| formula | symmetry | system | theory | remark | result |
|---|---|---|---|---|---|
| AgCuIn2Te2S2 | C2 | - | ML-r2SCAN+rVV10 | without LO-TO splitting | maximum zone-center phonon frequency (no LO-TO splitting) 296 1/cm |
| Ca3PdZr3 | C2/m | - | ML-r2SCAN | - | E_form -0.11 eV/atom |
| ordered Cd0.5Zn0.5O | R-3m | - | ML-r2SCAN, quasi-harmonic to first order | - | mean linear thermal expansion coefficient at 300 K from r2SCAN 14.1 ppm/°C |
| Sr2MgSn2(001) surface | C2/m | - | ML-r2SCAN | - | WF 3.25 eV |
| ordered Ga0.75Al0.25N | Cm | missing gallium atom (VGa) | ML-HSE06 | further charges may be stable | (0/−) level relative to the valence band maximum 1.65 eV |
| AlAsP (P fraction 0.125)/AlAsP (P fraction 0.1875) heterojunction, pseudomorphic on GaAs(110) | - | - | ML-HSE06 with spin–orbit coupling | this method failed a lab check | valence-band offset (first layer minus the second layer) 0.03 eV |
| β-AlIn0.5Ga0.5O3/β-(In0.125Ga0.875)2O3 heterojunction, pseudomorphic on β-Al1.25Ga0.75O3(−201) | - | - | an ML model of a dielectric-dependent hybrid with spin–orbit coupling | this method failed a lab check | conduction-band offset (second layer minus the first layer) -0.27 eV |
| In0.125Al0.875As0.5625Sb0.4375/In0.3125Ga0.6875As on InAs0.5625P0.4375(110) | - | - | ML-HSE06 with spin–orbit coupling | this method failed a lab check | conduction-band offset (second layer minus the first layer) -1.20 eV |
| Bi2GeO5(100) contacted by Pd(100), lattice match 2 | - | - | ML-r2SCAN+rVV10 with HSE06 band edges | this method failed a lab check | Schottky barrier height for electrons 0.97 eV |
| RbRhS2 | P21/m | (100) surface | ML-r2SCAN | - | ionization potential 2.70 eV |
| NaMgH3 | R-3m | temperature: 300 | ML-r2SCAN | - | average LTC at 300 K excluding isotope scattering, from r2SCAN Boltzmann transport calculations 6.5 W/m·K |
| RbAgSn4P6O24 | P-1 | at T = 300 K | ML-r2SCAN | - | isotope-pure lattice thermal conductivity (LTC) 1.22 W/m·K |
| WCoPt6(50-1) surface | C2/m | - | ML-r2SCAN | - | WF 5.27 eV |
| Zr3In/GaAs(001) stack | - | - | ML-r2SCAN with HSE06 band edges | this method failed a lab check | Schottky barrier height for electrons 0.42 eV |
| Ti in the Cu matrix (T = 400 K) | - | - | ML-r2SCAN | - | GB segregation free energy -0.48 eV |
| MgLa on H-terminated diamond(001) | - | - | ML-r2SCAN with HSE06 band edges | this method failed a lab check | Schottky barrier height for electrons 4.06 eV |